Neural-network predictions for materials that may not exist (not first-principles results):

| Formula | Symmetry | System | Theory | Remark | Result |
|---|---|---|---|---|---|
| a-ZrO2 with a MoOs metal gate | - | - | ML-DFT (r2SCAN) | a learned potential made the glass | unrelaxed work of separation 3.0 J/m² |
| Ag4Ga4CdMn3Se12 | Cm, monoclinic | Ag_Cd | ML-hybrid DFT (HSE06) | further charges may be stable | transition level above valence band (0/-1) 0.2 eV |
| LaO2H | P4/n, tetragonal | v_O | ML-r2SCAN with HSE06 band edges | further charges may be stable | transition level above valence band (+1/0) 4.1 eV |
| ML BiOBr in contact with Sn(101) | - | - | ML-r2SCAN+rVV10 | - | unrelaxed work of separation 0.3 J/m² |